These calculated values have been blurred a little, so none is exact.

For substitutional W on the In site neighboring substitutional Ga on the In site in bixbyite In2O3 (Ia-3, cubic), the complex binding energy (neutral pair from neutral constituents, positive = bound) at the approximate HSE06 hybrid DFT level of theory is 0.23 eV.
For substitutional Na on the Mg site neighboring substitutional N on the O site in B1 MgO, approximate HSE06 hybrid DFT gives the complex binding energy (neutral pair from neutral constituents, positive = bound) as 1.0 eV.
Approximate HSE06 hybrid DFT puts the complex binding energy (neutral pair from neutral constituents, positive = bound) for an interstitial H atom neighboring substitutional Sr on the Hf site in HfO2 (Pca21, orthorhombic) at 5.30 eV.
Approximate HSE06 hybrid DFT | a native C interstitial neighboring substitutional Ge on the Si site in 4H-SiC | complex binding energy (neutral pair from neutral constituents, positive = bound) | 0.0 eV
Density functional theory with approximate HSE06 hybrid DFT puts the complex binding energy (neutral pair from neutral constituents, positive = bound) for substitutional Sn on the Si site neighboring substitutional Ge on the Si site in alpha-quartz SiO2 at about 0.10 eV.
We consider Ta on Zr's site next to a vacancy of O in monoclinic ZrO2 (P21/c), for which the approximate HSE06 hybrid DFT complex binding energy (neutral pair from neutral constituents, positive = bound) is about 0.36 eV.
For substitutional S on the As site neighboring substitutional S on the As site in CuAu-I ordered In0.5Ga0.5As (P-4m2, tetragonal, long-range-ordered alloy), we find the approximate HSE06 hybrid DFT complex binding energy (neutral pair from neutral constituents, positive = bound) to be -0.2 eV.
In the case of Sn on Si's site next to interstitial Fe in diamond cubic Si (Fd-3m), the complex binding energy (neutral pair from neutral constituents, positive = bound) from approximate HSE06 hybrid DFT is 0.43 eV.
In the approximate HSE06 hybrid DFT description of substitutional Ti on the Al site neighboring substitutional C on the Al site in α-Al2O3 (R-3c, rhombohedral) (remark: C_Al–Ti_Al(0) has rearranged away from the named sites), the complex binding energy (neutral pair from neutral constituents, positive = bound) is 1.63 eV.
We report the approximate HSE06 hybrid DFT complex binding energy (neutral pair from neutral constituents, positive = bound) for Pd on Si's site next to interstitial H in diamond cubic Si (Fd-3m) as 1.70 eV.
The complex binding energy (neutral pair from neutral constituents, positive = bound) obtained with approximate HSE06 hybrid DFT for a native O interstitial neighboring substitutional Ga on the Al site in α-Al2O3 (R-3c, rhombohedral) is 0.03 eV.
In the case of C on N's site next to Hf on Si's site in β-Si3N4 (P63/m), the complex binding energy (neutral pair from neutral constituents, positive = bound) from approximate HSE06 hybrid DFT is -0.49 eV.
